Approximate values from a learned model (not simulated directly):

With ML-r²SCAN, from the Fermi surface, we obtain for Cu4Li2NdNi4P6 (P4/nmm) a mean free-carrier plasma frequency ωpl of 3.84 eV.